Estimates for ideal, clean interfaces

According to ML-predicted r2SCAN+rVV10, CrSb (10$\bar{1}$0)/SrZn$_{2}$As$_{2}$ (10$\bar{1}$1) (remark: this method failed a lab check: work of separation) has a work of separation of 0.45 J/m².

According to ML-predicted r2SCAN+rVV10, AlTi$_{4}$N$_{3}$ (0001)/GeSe (100) (remark: this method failed a lab check: work of separation) has a work of separation of 2.95 J/m².

According to ML-predicted r2SCAN+rVV10, Pt$_{3}$Sn (111) deposited on TaN-terminated Ta$_{2}$N (10$\bar{1}$1) (ε-Fe2N type) (remark: this method has passed no lab check, and failed one on pairs that react) has a work of separation of 3.1 J/m².

According to ML-predicted r2SCAN+rVV10, Lu (10$\bar{1}$0)/Nb (100) has a work of separation of 3.25 J/m².

At the ML-predicted r2SCAN+rVV10 level, Sr$_{2}$NBr (10$\bar{1}$4)/RbO (011) shows a work of separation of 0.29 J/m².

At the ML-predicted r2SCAN+rVV10 level, Fe (110) deposited on SrHfO$_{3}$ (001) (orthorhombic perovskite type) (remark: this method failed a lab check: a work of adhesion's change between two substrates) shows a work of separation of 1.7 J/m².

According to ML-predicted r2SCAN+rVV10, Pb(111) on RuO2(101) (rutile structure) (remark: this method has passed no lab check, and failed one on pairs that react) has a work of separation of 1.1 J/m².

According to ML-predicted r2SCAN+rVV10, NiGe (101)/NaErS$_{2}$ (10$\bar{1}$1) (remark: this method failed a lab check: work of separation) has a work of separation of 1.02 J/m².